Estimates, from a fitted model

Table. ML-estimated electrical resistivity [microhm-centimetres].
Mn2CuS4: 480
Pr2AlGe2: 90
Ce6Sm2Mg7Sb16: 130
Sr9Nb2Pb3N5: 160